{"compound": "NbZnFe2Pt18Rh2", "space_group": "P4/mmm", "method": "ML-r2SCAN", "elastic shear modulus [GPa]": 89}
{"compound": "amorphous (Ta₂O₅)₀.₈₆₉(MgO)₀.₁₃₁", "method": "ML-r2SCAN+rVV10", "remark": "a learned potential made the glass", "per-atom formation energy [eV/atom]": -3.03}
{"compound": "Cd₂BeTe₃ (cadmium beryllium telluride)", "space_group": "Cc, monoclinic", "method": "ML-r2SCAN+rVV10", "direction-averaged phonon thermal conductivity of the isotopically pure crystal at room temperature from the Boltzmann transport equation with r2SCAN [W/(m K)]": 4.2}
{"compound": "Hf(101̄1)/GaAs(110), lattice match 2", "method": "ML-r2SCAN+rVV10", "remark": "this method failed a lab check", "work of separation W_sep [J/m^2]": 2.67}
{"compound": "amorphous SiO2/HfO2 with an oxide layer of 75% Ti and 25% Th", "method": "ML-r2SCAN", "remark": "a learned potential made the glass; this method failed a lab check; the HfO2 is largely crystalline", "threshold voltage shift ΔVth [V]": -0.137}
{"compound": "stack with a mixed oxide of phosphorus (75%) and scandium (25%) between amorphous SiO₂ and amorphous HfO₂", "method": "ML-r2SCAN", "remark": "a learned potential made the glass; this method failed a lab check; the HfO2 is largely crystalline", "threshold voltage shift ΔVth [V]": -0.395}
{"compound": "Ac₁₈Mn₃Te₁₀Se₂₀", "space_group": "Amm2, orthorhombic", "method": "ML-r2SCAN+rVV10 and PBEsol+U", "static dielectric constant κ": 18.3}
{"compound": "C₇H₄N₂O₂Se", "space_group": "P2₁, monoclinic", "method": "ML-HSE06", "estimated VBM–CBM gap [eV]": 2.61}